Machine-learning estimates

Task: estimate the ML-DFT-r2SCAN result for Hf12Ni6Te(110) [Im-3].
Answer: DFT-r2SCAN H2O adsorption energy -1.05 eV

Q: What does an ML model of the study of adsorption in HSE06 (starting from r2SCAN's structures) give for La2Ir3PtGa4(210) [P-4m2]?
A: The energy of hydrogen adsorption with the Heyd–Scuseria–Ernzerhof (HSE06) functional is -0.73 eV.

Q: What does ML-DFT-HSE06 give for SrCa(O2)2 [P4/mbm]?
A: The estimated E_gap is 4.82 eV.

Task: estimate the ML-DFT-r2SCAN result for a neutral Tl-site vacancy (VTl) in Tl4Cu8P4Se3O9 [P-1] (Tl-rich).
Answer: defect formation energy 1.05 eV